According to ML-r2SCAN, AlGaN2 (0001) covered by PtSn has an areal energy density of the interface of 1.70 J/m2.
According to an ML model of a dielectric-dependent hybrid+SOC, a SrGeO3/KNbxSb1−xO3 (x = 0.75) heterostructure, (001) orientation, at the in-plane lattice constant of La0.5Bi0.5ScO3 (remark: this method failed a lab check) has a VBO (first layer relative to the second layer) of 0.42 eV.
According to ML-r²SCAN+rVV10 with HSE06 band edges, cubic PdSb2 (100) on cubic ZnS (100) (remark: this method failed a lab check) has a Schottky barrier Φ_n of 1.93 eV.
At the ML-HSE06 level, SnMo2Sr4O10 (Cmce) shows a predicted electronic band gap of 1.33 eV.
According to ML-r2SCAN, SrBa5 (Cm) has a bulk modulus of 8.9 GPa.
According to ML-r2SCAN, Au3Ni5Y2Ca2 (Pmmm) has a ħω_p of 3.41 eV.
According to ML-r²SCAN+U and PBEsol+U, Ta2MnSr3O9 (P-3m1) has a total (electronic + ionic) dielectric constant of 56.3.
At the ML-r²SCAN+rVV10 level, the Ru (0001)/ML PtSe2 junction shows a work of separation without relaxation of 1.86 J/m2.
At the ML-r2SCAN level, GaAu2Co2Mg (Pmc21) shows a ħω_p of 3.49 eV.
At the ML-r²SCAN+rVV10 level, bilayer NbMoSe4 (remark: this method failed a lab check) shows an energy per unit area required to separate the layers of 0.373 J/m2.
According to ML-r2SCAN, the (100) facet of Ag2BaO2 (I41/amd) (from the bulk band edges) has a VBM depth below vacuum of 4.09 eV.
According to ML-r²SCAN+rVV10, the (510) facet of Al2In2ZnAs4Te (Cm) has a surface energy σ of 0.71 J/m2.
At the ML-r2SCAN level, W–Ni–K glass (63 at.% W, 23 at.% Ni and 14 at.% K) (remark: a learned potential made the glass; the modulus is about 15% above a fully relaxed glass's) shows an E-modulus of 85 GPa.
According to ML-r2SCAN, Zr3Be on amorphous HfSiO4 (remark: a learned potential made the glass) has an ideal work of separation with unrelaxed surfaces of 2.86 J/m2.
According to ML-r2SCAN, BiAu6Pd (I4/mmm) has a predicted electronic band gap of 0.00 eV.
At the ML-DD-r²SCANH with spin-orbit coupling level, Mg2VN3 (Ama2) shows a predicted electronic band gap of 3.11 eV.
According to ML-HSE06, amorphous Sb69Y31 oxide (remark: a learned potential made the glass) has a predicted E_g (with band tails) of 3.86 eV.
According to ML-r2SCAN, Ca2ZnAs2 (Cmc21) (remark: without LO-TO splitting) has a maximum zone-center phonon frequency (no LO-TO splitting) of 251 cm^-1.
At the ML-r²SCAN+rVV10 level, the (001) facet of Rh4La5Te5 (P4/n) shows a work function of 3.45 eV.
At the ML-r²SCAN with hybrid band edges level, a film of a-Si0.7La0.3O1.13N0.48 on Ge (remark: a learned potential made the glass; this method failed a lab check) shows a CBO (insulator relative to the semiconductor) of 3.14 eV.
At the ML-r²SCAN+rVV10 level, a neutral Pb-site vacancy (VPb) in CuTmPbSe3 (Pnma) (Pb-rich regime) shows an E_f of 1.59 eV.
At the ML-HSE06+SOC level, an InxAl1−xAs (x = 0.25)/In0.125Ga0.875As0.125Sb0.875 heterostructure, (001) orientation, at the in-plane lattice constant of AlP0.5625Sb0.4375 (remark: this method failed a lab check) shows a CBO (second layer relative to the first layer) of -0.13 eV.
According to ML-HSE06 with spin-orbit coupling where it matters, over all directions, HgAg2GeS4 (Pc) (carriers: electrons) has a CBM effective mass of 0.170 mₑ.
According to ML-r2SCAN, crystalline Zr3Hf on top of a-ZrO2, interfacial oxygen 2 nm⁻² (remark: a learned potential made the glass) has an ideal work of separation with unrelaxed surfaces of 4.22 J/m2.